Task: estimate the ML-r²SCAN+rVV10 result for I4_1md NbAs(001) on a R-3m KYS2(10-14) substrate.
Answer: minimum interfacial distance 2.52 Å

Q: What does ML-r²SCAN+rVV10 give for F-43m InSb(110) on an I4/mcm Co2B(101) substrate?
A: The minimum interfacial distance is 2.35 Å.

Task: estimate the ML-r²SCAN+rVV10 result for Pm-3m YPt3(111) on Pnma SrCaSn(001), fit 3.
Answer: minimum interfacial distance 2.66 Å

Q: What does ML-r²SCAN+rVV10 give for Cmc2_1 ZrGeTe4(010) on a P2_1/c La2Si2O7(011) substrate?
A: The minimum interfacial distance is 2.86 Å.

Task: estimate the ML-r²SCAN+rVV10 result for R-3m Bi3Se4(0001) on Fd-3m CoAl2O4(111).
Answer: minimum interfacial distance 2.37 Å

Task: estimate the ML-r²SCAN+rVV10 result for P-3m1 HfTe2(0001) on a C2/m Nb6C5(11-1) substrate.
Answer: minimum interfacial distance 2.83 Å

Task: estimate the ML-r²SCAN+rVV10 result for Pm-3m BaMoO3(110) on a Fm-3m LiCl(100) substrate.
Answer: minimum interfacial distance 1.86 Å

Q: What does ML-r²SCAN+rVV10 give for Im-3m Fe(100) on a C2/c Y2SiO5(10-1) substrate?
A: The minimum interfacial distance is 1.96 Å.

Task: estimate the ML-r²SCAN+rVV10 result for Fddd TiGe2(111) on a P6_3/mmc Hf(10-10) substrate.
Answer: minimum interfacial distance 2.62 Å

Q: What does ML-r²SCAN+rVV10 give for Fm-3m Cu(100) on a Cmcm HfTe5(010) substrate?
A: The minimum interfacial distance is 2.54 Å.

Q: What does ML-r²SCAN+rVV10 give for P6_3/mmc MoSe2(0001) on a Cmcm ZrSi2(021) substrate?
A: The minimum interfacial distance is 2.91 Å.

Task: estimate the ML-r²SCAN+rVV10 result for R-3m CdCl2(0001) on a P-31m PbSb2O6(10-12) substrate.
Answer: minimum interfacial distance 3.10 Å

Task: estimate the ML-r²SCAN+rVV10 result for P-43m Cu3VSe4(110) on Pm-3m SrTiO3(100).
Answer: minimum interfacial distance 1.88 Å

Task: estimate the ML-r²SCAN+rVV10 result for Pm-3m Ti3AlN(100) on an I4/mmm Ca4Sb2O(001) substrate.
Answer: minimum interfacial distance 2.77 Å

Q: What does ML-r²SCAN+rVV10 give for Fm-3m ThSe(100) on an I4_1/a SrZnF4(001) substrate?
A: The minimum interfacial distance is 2.27 Å.

Task: estimate the ML-r²SCAN+rVV10 result for Pm-3m TiIr3(110) on an Im-3m Fe(110) substrate.
Answer: minimum interfacial distance 2.43 Å

Q: What does ML-r²SCAN+rVV10 give for F-43m ZnSe(110) on a Pnna GeAsSe(001) substrate?
A: The minimum interfacial distance is 3.44 Å.

Task: estimate the ML-r²SCAN+rVV10 result for C2/c ZrMo2O8(20-1) on Pm-3m SrZrO3(100).
Answer: minimum interfacial distance 1.96 Å

Q: What does ML-r²SCAN+rVV10 give for Fm-3m Au(100) on a P6_3/mmc PtSb(10-10) substrate?
A: The minimum interfacial distance is 2.62 Å.

Q: What does ML-r²SCAN+rVV10 give for F-43m CdSe(110) on a Pa-3 SrN2O6(111) substrate?
A: The minimum interfacial distance is 2.50 Å.

Task: estimate the ML-r²SCAN+rVV10 result for P-3m1 Sb2Te(0001) on a P6_3/mmc GaSe(0001) substrate.
Answer: minimum interfacial distance 3.67 Å

Q: What does ML-r²SCAN+rVV10 give for P-3m1 La2O3(01-11) on an I4/mmm Ba2ZnN2(101) substrate?
A: The minimum interfacial distance is 2.50 Å.

Task: estimate the ML-r²SCAN+rVV10 result for Im-3m Na(100) on Pnma TiSi(210).
Answer: minimum interfacial distance 2.86 Å

Q: What does ML-r²SCAN+rVV10 give for Fm-3m Al(110) on I4/mmm CaO2(001)?
A: The minimum interfacial distance is 1.72 Å.

Q: What does ML-r²SCAN+rVV10 give for Fm-3m HfN(100) on an I4/mmm ZrAl3(001) substrate?
A: The minimum interfacial distance is 2.23 Å.

Task: estimate the ML-r²SCAN+rVV10 result for Pnma MoO3(100) on a P-3m1 SrMg2Sb2(0001) substrate.
Answer: minimum interfacial distance 1.94 Å

Q: What does ML-r²SCAN+rVV10 give for Fm-3m ZrN(100) on a Fm-3m Au(111) substrate?
A: The minimum interfacial distance is 2.82 Å.

Task: estimate the ML-r²SCAN+rVV10 result for Fd-3m Co3O4(110) on Ia-3 Ho2O3(110).
Answer: minimum interfacial distance 1.88 Å

Q: What does ML-r²SCAN+rVV10 give for P-3m1 PtSe2(0001) on Fm-3m Rh2P(100)?
A: The minimum interfacial distance is 2.43 Å.

Task: estimate the ML-r²SCAN+rVV10 result for P2_1/c SrNb2O6(011) on a F-43m TiPtSn(100) substrate.
Answer: minimum interfacial distance 1.94 Å

Q: What does ML-r²SCAN+rVV10 give for Fm-3m PrH2(111) on a P2_1 Te2O5(001) substrate?
A: The minimum interfacial distance is 2.15 Å.

Task: estimate the ML-r²SCAN+rVV10 result for I4/mmm TiGa3(112) on a F-43m CdTe(110) substrate.
Answer: minimum interfacial distance 2.69 Å